Rough figures, taken from calculations and perturbed at random

- zinc-blende ZnS, vacancy of Zn next to a vacancy of Zn: approximate HSE06 (remark: v_Zn–v_Zn(0) can rearrange into a lower defect; v_Zn–v_Zn can rearrange into a lower defect) 0/-2 level below the conduction band minimum 2.77 eV
- α-Al2O3 (space group R-3c), one C atom in place of a host O atom paired with one Si atom in place of a host Al atom at nearest-neighbour distance: approximate HSE06 CBM-referenced depth of ε(-1/-3) 0.48 eV
- β-Si3N4, Al in place of one Si atom paired with Mg on the Si site: approximate HSE06 (remark: the host may rearrange around Al_Si–Mg_Si(+1)) energy of the +1/0 transition below the conduction band bottom 5.96 eV
- diamond (C), 1NN complex of one S atom in place of a host C atom with S occupying one C site: approximate HSE06 distance of the +2/+1 level below the conduction band 2.49 eV
- cubic BN, nearest-neighbor pair of an extra, interstitial H atom and O at a N site: approximate HSE06 transition level below conduction band (+2/0) 3.26 eV
- zircon, ZrSiO4, one F atom in place of a host O atom paired with one La atom in place of a host Zr atom at nearest-neighbour distance: approximate HSE06 (remark: F_O–La_Zr(-2) has rearranged away from the named sites; the host may rearrange around F_O–La_Zr(-2)) transition level below conduction band (0/-2) 0.3 eV
- monoclinic HfO2, nearest-neighbour pair of In on the Hf sublattice and the Ti_Hf substitutional defect: approximate HSE06 0/-1 thermodynamic level below the CBM 5.71 eV
- zinc-blende CdTe, Cd vacancy immediately neighbouring Ag at a site normally held by Cd: approximate HSE06 (remark: Ag_Cd–v_Cd(-3) is lower with its parts further apart; Ag_Cd–v_Cd can rearrange into a lower defect) -2/-3 thermodynamic level below the CBM 0.41 eV
- wurtzite GaN (space group P63mc), extra H atom between lattice sites paired with one Ca atom in place of a host Ga atom at nearest-neighbour distance: approximate HSE06 +1/0 thermodynamic level below the CBM 2.94 eV
- 4H-SiC, 1NN complex of an interstitial H atom with the N_C substitutional defect: approximate HSE06 transition level below conduction band (+2/0) 2.1 eV
- bixbyite In2O3, Zn_In-V_In complex: approximate HSE06 (remark: the host may rearrange around Zn_In–v_In(+1); the host may rearrange around Zn_In–v_In(0)) +1/0 transition level relative to the CBM (downward) 1.98 eV
- quartz-type GeO2, Al on Ge's site next to Si on Ge's site: approximate HSE06 distance of the 0/-1 level below the conduction band 3.5 eV
- α-quartz SiO2, nearest-neighbor pair of a K_i interstitial and carbon replacing an oxygen atom: approximate HSE06 (remark: C_O–K_i(+3) may not be converged; C_O–K_i(+2) may not be converged; the host may rearrange around C_O–K_i(+3)) CBM-referenced depth of ε(+3/+2) 6.61 eV